Values estimated by a neural network for possibly hypothetical materials

Q: What does ML-DFT (r2SCAN) give for the Nb_Sc + Sc_Nb antisite pair in Sr2ScNbO6 (space group P2_1/c, #14) (charge: 0)?
A: The total energy change on exchanging the positions of two nearby atoms is 1.30 eV.

Q: What does an ML model of a learned potential give for glassy Se62Te21As17?
A: The density is 4.60 g/cm^3.

Task: estimate the ML-hybrid DFT (HSE06) result for a Si_V center in YVO4 (space group Cmcm, #63) (remark: further charges may be stable).
Answer: (-/0) charge transition level above the VBM 1.19 eV

Task: estimate the ML-r²SCAN+rVV10 with HSE06 band edges result for InSe (0001) [P6_3/mmc]/hexagonal ZnO (0001)A.
Answer: barrier height for holes going from the film to the substrate 1.53 eV

Q: What does ML-DFT (r2SCAN) give for amorphous Ge52Sc33Ta8Sr7 oxynitride with 22% N (remark: a learned potential made the glass)?
A: The formation energy per atom is -2.32 eV per atom.

Q: What does ML-DFT (r2SCAN) give for a ZrTi2Al5(114) slab (space group I4/mmm, #139)?
A: The r²SCAN ΔE_ads(F) is -2.35 eV.

Q: What does ML-hybrid DFT (HSE06) give for Cs5SnP2 (space group I4/mcm, #140)?
A: The predicted bandgap is 0.00 eV.

Q: What does ML-DFT (r2SCAN) give for a Ba5Hf2N6(010) slab (space group P-1, #2)?
A: The ionisation energy is 1.82 eV.

Task: estimate the ML-DFT (r2SCAN) result for Fr4PdRu2O7 (space group P-1, #2).
Answer: predicted bandgap 1.28 eV

Q: What does ML-DFT (r2SCAN) give for ThRu2B2 (space group Fddd, #70)?
A: The predicted bandgap is 0.00 eV.

Task: estimate the ML-r²SCAN+rVV10 result for amorphous Se45Ti26Al22Ta7 oxide (remark: a learned potential made the glass).
Answer: density 4.14 g/cm^3

Q: What does ML-r²SCAN+rVV10 give for hexagonal Ti2InN (0001)/hexagonal CdS (0001)A (remark: this method failed a lab check)?
A: The work of separation is 2.95 J m-2.